Neural-network predictions for real and hypothetical materials (not calculations):

ML-r2SCAN run on a-ZrO2 with an Al3La metal gate, with 7 interfacial O atoms per nm² (remark: a learned potential made the glass) finished: ideal work of separation with unrelaxed surfaces = 3.11 J m-2
ML-r2SCAN run on crystalline Pt3La on amorphous Al2O3 with 7 O/nm² between them (remark: a learned potential made the glass) finished: ideal work of separation with unrelaxed surfaces = 2.69 J m-2
ML-r2SCAN run on a-SiO2 with a crystalline Zr3NbC4 metal gate (remark: a learned potential made the glass) finished: ideal work of separation with unrelaxed surfaces = 1.04 J m-2
ML-r2SCAN run on a-Al2O3 with a CrSi3 metal gate (remark: a learned potential made the glass) finished: ideal work of separation with unrelaxed surfaces = 1.32 J m-2
ML-r2SCAN run on a-ZrO2 with a Cr3Ir metal gate (remark: a learned potential made the glass) finished: ideal work of separation with unrelaxed surfaces = 3.12 J m-2
ML-r2SCAN run on crystalline Ru3Hf on amorphous HfO2 with 7 O/nm² between them (remark: a learned potential made the glass) finished: ideal work of separation with unrelaxed surfaces = 3.51 J m-2
ML-r2SCAN run on crystalline W3Ga on amorphous Al2O3 (remark: a learned potential made the glass) finished: ideal work of separation with unrelaxed surfaces = 1.97 J m-2
ML-r2SCAN run on a-Al2O3 with a Ru3W metal gate (remark: a learned potential made the glass) finished: ideal work of separation with unrelaxed surfaces = 1.74 J m-2
ML-r2SCAN run on a-HfO2 with a CrLa metal gate (remark: a learned potential made the glass) finished: ideal work of separation with unrelaxed surfaces = 3.03 J m-2
ML-r2SCAN run on a-ZrO2 with a crystalline Re3NbN4 metal gate (remark: a learned potential made the glass) finished: ideal work of separation with unrelaxed surfaces = 2.24 J m-2
ML-r2SCAN run on a-HfO2 with a SnAl metal gate (remark: a learned potential made the glass) finished: ideal work of separation with unrelaxed surfaces = 1.53 J m-2
ML-r2SCAN run on a-ZrO2 with a Sr3Ca metal gate (remark: a learned potential made the glass) finished: ideal work of separation with unrelaxed surfaces = 3.11 J m-2